Neural-network predictions for materials that may not exist

ML-r2SCAN meta-GGA predicts that monoclinic Sr₂YGeIr₂O₁₁ (C2/m) has an estimated band-gap energy of 0.10 eV.